Surrogate-model predictions

With ML-estimated r2SCAN+rVV10, we obtain for trigonal SnSe₂ (0001) on trigonal AgScSe₂ (101̄0) a work of separation of 0.25 J/m².